{"formula": "ScUSe3", "sg": "Cmcm", "case": "(041) surface", "xc": "ML-r2SCAN", "workfunction [eV]": 4.47}
{"formula": "Ce2HfCr6Ga10", "sg": "Fd-3m, cubic", "xc": "ML-r2SCAN", "plasma energy [eV]": 1.74}
{"formula": "interface between crystalline Nb3CaC4 and amorphous ZrO2", "xc": "ML-r2SCAN", "remark": "a learned potential made the glass; this method failed a lab check", "effective work function [eV]": 3.62}
{"formula": "amorphous Nb0.8Ge0.2O2.4–MoSe2 monolayer interface", "xc": "ML-r²SCAN with hybrid band edges", "remark": "a learned potential made the glass; this method failed a lab check", "conduction band offset (Nb0.8Ge0.2O2.4 relative to MoSe2) [eV]": 0.01}
{"formula": "YAlS3O12", "sg": "C2/c, monoclinic", "case": "interstitial O (O(i))", "xc": "ML-HSE06", "remark": "further charges may be stable", "transition level ε(+1/0) measured from the VBM [eV]": 1.54}
{"formula": "Ca2Mg3Al2", "sg": "Cm", "xc": "ML-r2SCAN", "modulus of rigidity [GPa]": 24.1}
{"formula": "AgReN2", "sg": "P-6m2, hexagonal", "xc": "ML-r2SCAN", "average linear thermal expansion coefficient at 300 K [ppm/°C]": 5.2}
{"formula": "Al9O12(VO4)", "sg": "P21", "xc": "ML-HSE06", "estimated energy band gap [eV]": 4.09}
{"formula": "CsPbPO4", "sg": "Pnma, orthorhombic", "xc": "ML-r2SCAN", "static relative permittivity": 14.9}
{"formula": "Sc5NbFe6", "sg": "Cmmm, orthorhombic", "xc": "ML-r2SCAN", "plasma energy [eV]": 3.70}
{"formula": "K2Pd", "sg": "I4/mcm", "xc": "ML-r²SCAN+rVV10", "modulus of rigidity [GPa]": 6.7}
{"formula": "Bi2Te3 monolayer/TiSe2", "xc": "ML-r²SCAN+rVV10 with HSE06 band edges", "remark": "this method failed a lab check", "Ec − EF at the interface [eV]": 0.26}